These notes report only estimates from a machine-learned model of what the named methods would give, not calculations or measurements. Some random noise has been added.

The pair stabilization energy (energy saved by combining two neutral defects into a neutral complex) obtained with ML-estimated HSE06 for a defect pair in In0.5Ga0.5As, with In and Ga in alternate (001) planes (the real alloy is mostly random) with the Hf interstitial next to one Zr atom in an interstitial position is 0.34 eV.
The ML-estimated HSE06 binding energy (neutral pair relative to its separate neutral parts, positive if bound) for the nearest-neighbour configuration of C substituting for N and the Nb interstitial in cubic BN is about 4.6 eV.
Applied to a vacancy on the Sc sublattice and In substituting for Sc on neighbouring sites in bixbyite Sc2O3, ML-estimated HSE06 gives the neutral-pair binding energy as about -0.2 eV.
For a system consisting of the first-neighbour pair formed by Ca substituting for Zn and C at a site normally held by Zn in zinc-blende ZnTe, the ML-estimated HSE06 complex binding energy (sum of the two neutral formation energies minus that of the neutral pair) is 0.1 eV.
The pair binding energy (energy of the isolated neutral defects minus that of the neutral pair) that ML-estimated HSE06 assigns to a pair of adjacent defects in crystalline InGaZnO4, with Ga and Zn ordered in rows comprising the P_Ga substitutional defect and the O_i defect is 2.4 eV.
Method: ML-estimated HSE06; property: neutral-pair binding energy (positive when the pair is more stable than its separate neutral parts); structure: interstitial H and the Na interstitial side by side in cuprite Cu2O; value: 1.5 eV.
With ML-estimated HSE06, the binding energy (neutral pair relative to its separate neutral parts, positive if bound) for an extra Ru atom between lattice sites in the first coordination shell of interstitial Al in orthorhombic Si2N2O is about 2.6 eV.
ML-estimated HSE06 association energy (energy released on pairing, with all species neutral) for the first-neighbour pair formed by the Se-on-N substitution and a single Hf interstitial in β-Si3N4: 0.0 eV.
Based on ML-estimated HSE06, the complex binding energy (sum of the two neutral formation energies minus that of the neutral pair) for zinc-blende GaAs with an interstitial S atom sitting right next to F on the As sublattice is estimated at 4.13 eV.
In the case of a pair of adjacent defects in TiO2 (P42/mnm) comprising the F_O substitutional defect and the Ru_i defect, the binding energy (separated minus paired, all defects neutral) from ML-estimated HSE06 is about -0.49 eV.
